Output of a DFT surrogate for known or invented materials (not first-principles results)

compound  symmetry  system  method  E<sub>mig</sub> [eV]
C<sub>18</sub>H<sub>10</sub>CrO<sub>5</sub>  #2  oxygen vacancy diffusion, ion charge: -2, path: the easiest  ML-r2SCAN on a learned potential's paths  1.34
CdBiO<sub>3</sub> (cadmium bismuth oxide)  #14  cadmium vacancy diffusion, ion charge: 2, path: the easiest  ML-HSE06 on a learned potential's paths  1.87